According to ML-r2SCAN, a neutral selenium monovacancy (VSe) in Ba4Sb2Se (Cc) (Se-rich) has a formation energy of 4.9 eV.